Estimates, from a fitted model

Columns: ML-estimated band gap E_g [eV]; ML-estimated Debye temperature [K]; ML-estimated total thermal conductivity [W/(m K)]; ML-estimated formation enthalpy [eV/atom]
Ba3Cu2Ga2S1.8O5N0.2: 2.3, 339, 1.8, -2.1
AlCd2AgSe4: 1.9, 193, 1.0, -0.70
WS1.6Se0.4: 2.0, 251, 55, -0.9
SnAg2Te3: 0.23, 144, 0.57, -0.15
ScAg0.96Cu0.04P2Se6: 1.5, 186, 2.4, -0.63
In5Mg4CsTe12: 1.7, 153, 0.78, -0.70
Ag2.95Na0.05SBr: 1.2, 144, 0.29, -0.27
CaTb2O4 (Pnma): 5.2, 412, 2.1, -3.7
Rb2AgBi0.16Sb0.84Br6: 2.1, 141, 0.37, -1.2
Ba11Sn3Bi2S3O5: 0.79, 187, 0.8, -2.0
Cs1.92Se0.08KVCl6: 2.3, 168, 0.68, -2.0
Ag2Mo2.85W0.15SO13: 2.7, 256, 1.1, -1.6
Mg0.9Zn0.1Cu2SnS4: 1.6, 306, 2.9, -0.73
Zr2Cs3As5S18: 2.2, 196, 0.8, -0.75
ErFe0.46Pb0.54O3: 1.9, 354, 2.1, -2.7
BaDy4SiAg2S10: 2.4, 270, 0.72, -1.8
SiSb2S2 (C2/m, monoclinic): 1.2, 203, 2.5, -0.37
Sc1.2In0.8O3: 4.5, 536, 9, -3.1
Ba0.7Ca0.3ZrO3: 5.0, 534, 3.0, -3.7
AuGd2CuSe4: 1.5, 199, 0.76, -1.3
CdSbO2Br: 3.0, 209, 1.2, -1.3
SnH3CCl2.25F0.75: 4.4, 176, 0.9, -0.72
CuCa2P2: 1.3, 390, 3.0, -1.0
SnLiAs: 0.55, 256, 2.7, -0.39